BiAs (#164) / ML-HSE06+D3 / estimated band gap Eg: 0.0 eV
Ca3Sn2 (#96), V_Sn / ML-r²SCAN with HSE06 band edges (remark: further charges may be stable) / E(+1/0) - E_VBM: 0.4 eV
amorphous Sb26Sc29Si26Te19 / ML-r²SCAN+rVV10 (remark: a learned potential made the glass) / Young's modulus: 51 GPa
tetragonal TeO2(110) with a tetragonal Ba2OTe(001) overlayer / ML-r²SCAN+rVV10 with HSE06 band edges / ΔEv (film relative to the substrate): 1.5 eV
amorphous Al0.82Si0.09Hf0.09O0.845N0.496 / ML-DFT-r2SCAN (remark: a learned potential made the glass) / static dielectric constant ε0: 10
amorphous Ti34Co29Si19Sr18 oxide / ML-DFT-r2SCAN (remark: a learned potential made the glass) / static dielectric constant ε0: 14
Bi2SeS2 (#11), Se_Bi / ML-r²SCAN+rVV10 with HSE06 band edges (remark: further charges may be stable) / E(+1/0) - E_VBM: 0.9 eV
CrGe on Ge(111) / ML-DFT-r2SCAN / interfacial energy γ: 1.3 J m-2
amorphous SiO2/HfO2 with an oxide layer of 75% Be and 25% Th / ML-DFT-r2SCAN (remark: a learned potential made the glass; this method failed a lab check; the HfO2 is largely crystalline) / Vth change: -0.07 V
C16H20MnO10 (P-1) / ML-r²SCAN+rVV10 / estimated band gap Eg: 1.9 eV
C14H14BrFO (P1) / ML-DFT-r2SCAN / estimated band gap Eg: 3.7 eV
Ca3N2 (I4/m) / ML-r²SCAN+rVV10 / rigidity modulus: 34 GPa
AlAs0.625Sb0.375/In0.625Al0.375As0.5Sb0.5 heterojunction grown on InP(001) / ML-HSE06 + SOC (remark: this method failed a lab check) / ΔEv (first layer relative to the second layer): -0.5 eV
Co3Ni12Ir (#123) / ML-r²SCAN, quasi-harmonic to first order / r2SCAN-calculated average linear thermal expansivity at T = 300 K: 11 ×10⁻⁶ K⁻¹
Ta3B4 on β-Ga2O3(010) / ML-DFT-r2SCAN / interfacial energy γ: 2.0 J m-2
(110) BaMg4Ge2 surface (#136) / ML-DFT-r2SCAN / r²SCAN adsorption energy of O: -2.3 eV
Ti3IrAl (#12) / ML-DFT-r2SCAN / rigidity modulus: 73 GPa
Li4CaTl4Ge3F24 (#2) / ML-DFT-r2SCAN / formation energy from the elements: -2.8 eV/atom
Sr2CaO7 (P-1) / ML-DFT-r2SCAN (remark: without LO-TO splitting) / highest optical phonon frequency at Γ: 1019 cm^-1
PbZrO3/PbSnO3 heterojunction grown on BiScO3(001) / an ML model of a dielectric-dependent hybrid + SOC (remark: this method failed a lab check) / ΔEc (second layer relative to the first layer): -0.6 eV
Na2In2Se3S (#5), In_Na, at the chemical potential limit most favorable to the defect / ML-r²SCAN+rVV10 with HSE06 band edges (remark: further charges may be stable) / midgap formation energy: 0.3 eV
amorphous Be0.8P0.2O1.3 on 4H-SiC / ML-r²SCAN with hybrid band edges (remark: a learned potential made the glass; this method failed a lab check) / conduction band offset (CBO, the insulator minus the semiconductor): 2.7 eV
1L MoTe2 contacted by IrO2(110) / ML-r²SCAN+rVV10 with HSE06 band edges (remark: this method failed a lab check) / n-type Schottky barrier: 1.3 eV
(10-17) Pt2PTe surface (#166) / ML-DFT-r2SCAN / work function Φ: 4.8 eV
amorphous Hf32Sc43Se25 / ML-r²SCAN with HSE06's shift (remark: a learned potential made the glass; this method failed a lab check) / estimated optical band gap (Tauc): 2.7 eV
Sr4UN15 (#70) / ML-DFT-HSE06 / clamped-ion dielectric permittivity ε(∞): 4.2
amorphous Al0.5Si0.43Sc0.05Sr0.02O1.038N0.445 / an ML model of a learned potential / volumetric mass density: 2.9 g/cm³
Rh2Sn on GaSb(110) / ML-DFT-r2SCAN / interfacial energy γ: 0.2 J m-2
TlCu3Ti2Se5 (Cmcm), (010) surface / an ML model of the study of adsorption in HSE06 (starting from r²SCAN's structures) / ΔE_S* (HSE06): 0.7 eV
Ir(001) in contact with PbF2(110) (fluorite type) / ML-r²SCAN+rVV10 with HSE06 band edges / n-type Schottky barrier: 2.9 eV
amorphous Si21Sb3Te61Se15 / an ML model of a learned potential / volumetric mass density: 4.5 g/cm³
crystalline PdPt deposited on amorphous ZrO2 / ML-DFT-r2SCAN (remark: a learned potential made the glass) / work of adhesion Wad for rigid separation: 1.2 J m-2